Properties predicted by machine learning for materials that may not exist:

[ML-r²SCAN] N4 Nb2 Ta1 Y1 (P3̄m1): resistivity at 300 K = 38.0 μΩ cm
[ML-r2SCAN+rVV10] glassy As₁₅Ge₆Se₇₉ (remark: a learned potential made the glass): density = 4.27 g/cm³